Learned estimates of DFT results (not simulated directly):

an ML model of a dielectric-dependent hybrid+SOC run on β-Al₀.₇₅In₀.₅Ga₀.₇₅O₃–β-Ga₂O₃ heterointerface (substrate: β-AlIn₀.₂₅Ga₀.₇₅O₃(001)) (remark: this method failed a lab check) finished: valence band step from the second layer to the first layer = 0.1 eV
an ML model of a dielectric-dependent hybrid+SOC run on LaSc₀.₂₅Ga₀.₇₅O₃–SrSnO₃ heterointerface (substrate: CaHf₀.₂₅Sn₀.₇₅O₃(001)) (remark: this method failed a lab check) finished: valence band step from the second layer to the first layer = 0.7 eV
an ML model of a dielectric-dependent hybrid+SOC run on β-Al₁.₂₅In₀.₅Ga₀.₂₅O₃–β-AlGa₀.₅In₀.₅O₃ heterointerface (substrate: β-AlGaO₃(001)) (remark: this method failed a lab check) finished: valence band step from the second layer to the first layer = -0.1 eV
an ML model of a dielectric-dependent hybrid+SOC run on AgSbO3/NaTaO3 on GdLuO3(001) (remark: this method failed a lab check) finished: valence band step from the second layer to the first layer = 0.7 eV
an ML model of a dielectric-dependent hybrid+SOC run on Ca₀.₅Ba₀.₅TiO₃–PbSnO₃ heterointerface (substrate: KTa₀.₇₅Nb₀.₂₅O₃(001)) (remark: this method failed a lab check) finished: valence band step from the second layer to the first layer = -0.3 eV
an ML model of a dielectric-dependent hybrid+SOC run on β-Ga₀.₇₅Al₁.₂₅O₃–β-In₀.₂₅Al₀.₇₅GaO₃ heterointerface (substrate: β-Ga₂O₃(2̄01)) (remark: this method failed a lab check) finished: valence band step from the second layer to the first layer = -0.3 eV
an ML model of a dielectric-dependent hybrid+SOC run on β-LuGaO₃–β-Al₀.₅In₀.₂₅Ga₁.₂₅O₃ heterointerface (substrate: β-Al₀.₇₅In₀.₂₅GaO₃(2̄01)) (remark: this method failed a lab check) finished: valence band step from the second layer to the first layer = 0.1 eV
an ML model of a dielectric-dependent hybrid+SOC run on LaSc₀.₇₅Al₀.₂₅O₃–Pb₀.₅Sr₀.₅SnO₃ heterointerface (substrate: PbSnO₃(001)) (remark: this method failed a lab check) finished: valence band step from the second layer to the first layer = -0.5 eV